Estimates from a network trained on simulations for possibly hypothetical materials:

Task: estimate the ML-r2SCAN+U result for Nb2Co4Ni3Cl2O12 (space group #182).
Answer: Θ_D from the first moment of the phonon DOS 644 K

Q: What does ML-r²SCAN give for Al2Pd2Cu (space group C2/c)?
A: The imaginary part of the relative permittivity at 633 nm is 11.3.

Q: What does ML-r²SCAN give for SrMoCoAs2 (space group #119)?
A: The DOS at E_F is 0.61 per eV per atom.

Task: estimate the ML-r²SCAN result for MgZnSn2As4 (space group #82).
Answer: largest longitudinal piezoelectric stress constant 0.04 C/m2